Rough figures, taken from calculations and perturbed at random

We ran approximate HSE06 on a complex of an O atom occupying a N site and the N vacancy in β-Si3N4 and found that its binding energy (positive if they attract) (Fermi level at mid-gap) is 1.36 eV. When a nearest-neighbor pair of a C atom at an interstitial site and Sn on the C site in C in Fd-3m is calculated with approximate HSE06 (remark: Sn_C–C_i(+1) may not be converged), the binding energy (positive if they attract) (Sn_C(0) + C_i(+1) → Sn_C–C_i(+1)) is 1.97 eV. When Ca substituting for La next to N on the O site in rhombohedral LaAlO3 is calculated with approximate HSE06, the binding energy of the pair in charge state +2 is 1.06 eV. When the first-neighbour pair formed by one H atom in an interstitial position and Ge on the Y sublattice in bixbyite Y2O3 is calculated with approximate HSE06, the binding energy (positive if they attract) (Ge_Y(+1) + H_i(+1) → Ge_Y–H_i(+2)) is -0.61 eV. We ran approximate HSE06 on the C_N-Mg_B complex in c-BN and found that its binding energy of the pair in charge state 0 is 1.55 eV. When one Nb atom in place of a host W atom paired with the W vacancy at nearest-neighbour distance in 2H-WSe2 is calculated with approximate HSE06, the binding energy (positive if they attract) (Nb_W(-1) + v_W(0) → Nb_W–v_W(-1)) is 0.14 eV. When the Zn-on-Si substitution adjacent to an interstitial H atom in diamond cubic Si in Fd-3m is calculated with approximate HSE06, the pair binding energy at total charge -1 is 1.82 eV. When a vacant As site as a nearest neighbour of H at an interstitial site in zinc-blende GaAs in F-43m is calculated with approximate HSE06 (remark: v_As–H_i can rearrange into a lower defect; v_As can rearrange into a lower defect), the binding energy associated with v_As(-1) + H_i(+1) → v_As–H_i(0) is 1.75 eV. We ran approximate HSE06 on the Sb_Ge-V_Ge complex in rutile GeO2 (remark: v_Ge(-4) may not be converged; v_Ge can rearrange into a lower defect) and found that its binding energy (positive if they attract) (Sb_Ge(+1) + v_Ge(-4) → Sb_Ge–v_Ge(-3)) is 1.48 eV. When the nearest-neighbour pair of the H interstitial and one N atom in an interstitial position in wurtzite GaN is calculated with approximate HSE06, the complex binding energy, H_i(+1) + N_i(+1) → H_i–N_i(+2) is -0.38 eV. We ran approximate HSE06 on the 1NN complex of substitutional La on the Hf site with the Li interstitial in monoclinic HfO2 in P21/c (remark: the host may rearrange around La_Hf(+1)) and found that its fixed-charge binding energy (q = +2) is 0.23 eV. We ran approximate HSE06 on a vacancy on the As sublattice paired with substitutional Te on the As site at nearest-neighbour distance in zinc-blende AlAs in F-43m (remark: Te_As–v_As can rearrange into a lower defect) and found that its binding energy (positive if they attract) (Fermi level at the valence band's top) is -0.75 eV. When oxygen at a sulfur site paired with the sulfur vacancy in bulk 2H-MoS2 is calculated with approximate HSE06, the complex binding energy, O_S(0) + v_S(-1) → O_S–v_S(-1) is -0.25 eV. We ran approximate HSE06 on a H atom at an interstitial site beside a H atom at an interstitial site in monoclinic ZrO2 and found that its binding energy (positive if they attract) (Fermi level at the host's own trapped hole's level) is -0.04 eV. We ran approximate HSE06 on the Zn_Sn-Zn_Sn complex in rutile SnO2 in P42/mnm (remark: the host may rearrange around Zn_Sn–Zn_Sn(0)) and found that its neutral complex dissociation energy is 2.21 eV. When a nearest-neighbor pair of a H atom at an interstitial site and a missing Zr atom in zircon, ZrSiO4 is calculated with approximate HSE06, the energy released by the reaction v_Zr(-2) + H_i(+1) → v_Zr–H_i(-1) is 2.52 eV. When a Hf atom occupying a Si site next to an extra, interstitial O atom in alpha-quartz SiO2 in P3221 is calculated with approximate HSE06, the binding energy (positive if they attract) (Fermi level at the valence band's top) is 1.93 eV. When F on O's site next to Li on Be's site in wurtzite BeO is calculated with approximate HSE06, the binding energy (positive if they attract) (F_O(+1) + Li_Be(0) → F_O–Li_Be(+1)) is 0.5 eV. When Al on La's site next to Si on La's site in A-type La2O3 is calculated with approximate HSE06, the complex binding energy for total charge -1 is 0.28 eV. We ran approximate HSE06 on the Al_Ga-N_O complex in crystalline InGaZnO4, with Ga and Zn ordered in rows and found that its reaction energy gain for Al_Ga(0) + N_O(0) → Al_Ga–N_O(0) is -0.06 eV. We ran approximate HSE06 on the Si_In-Zr_In complex in bixbyite In2O3 and found that its binding energy, neutral complex from neutral partners is -0.55 eV. We ran approximate HSE06 on substitutional Zn on the Al sublattice next to a H_i interstitial in wurtzite AlN in P63mc and found that its binding energy evaluated at the conduction band's bottom is -0.45 eV. When Cl on O's site next to La on Al's site in alpha-Al2O3 in R-3c is calculated with approximate HSE06, the binding energy (positive if they attract) (Fermi level at mid-gap) is 0.54 eV. When P occupying one Si site and one B atom in place of a host C atom on neighbouring sites in 3C-SiC is calculated with approximate HSE06, the equilibrium binding energy at the valence band's top is 0.31 eV. We ran approximate HSE06 on the 1NN complex of B at a site normally held by Mg with a single Ti atom replacing Mg in MgO in Fm-3m (remark: B_Mg–Ti_Mg can rearrange into a lower defect) and found that its binding energy (positive if they attract) (B_Mg(0) + Ti_Mg(0) → B_Mg–Ti_Mg(0)) is 0.24 eV. When Cl replacing an O atom paired with Zn on the Ga site in β-Ga2O3 is calculated with approximate HSE06, the binding energy (positive if they attract) (Cl_O(+1) + Zn_Ga(-1) → Cl_O–Zn_Ga(0)) is 0.76 eV. We ran approximate HSE06 on the nearest-neighbour pair of substitutional B on the Si site and an empty Ge lattice site in zinc-blende SiGe in F-43m (an ordered alloy) (remark: B_Si–v_Ge(-1) can rearrange into a lower defect; B_Si(-1) can rearrange into a lower defect; v_Ge(-1) can rearrange into a lower defect) and found that its binding energy (positive if they attract) (Fermi level at mid-gap) is -0.02 eV. When the 1NN complex of the Al_Ti substitutional defect with a single Sr vacancy in tetragonal SrTiO3 is calculated with approximate HSE06 (remark: sensitive to the host's soft mode; the perfect host can distort, which the reference lacks; the host may rearrange around Al_Ti–v_Sr(0); the host may rearrange around v_Sr(0)), the reaction energy gain for Al_Ti(0) + v_Sr(0) → Al_Ti–v_Sr(0) is 0.91 eV. We ran approximate HSE06 on Si on Ga's site next to Zn on Ga's site in CuAu-I ordered InGaAs2 (an ordered alloy) and found that its energy lowering upon pairing, Si_Ga(+1) + Zn_Ga(-1) → Si_Ga–Zn_Ga(0) is 0.47 eV. We ran approximate HSE06 on the 1NN complex of P on the Te sublattice with Na substituting for Cd in zinc-blende CdTe in F-43m (remark: the host may rearrange around Na_Cd–P_Te(0); a lower state of Na_Cd–P_Te(0) may be missing; the host may rearrange around P_Te(+1)) and found that its charge-conserving binding energy for Na_Cd(-1) + P_Te(+1) → Na_Cd–P_Te(0) is 0.65 eV.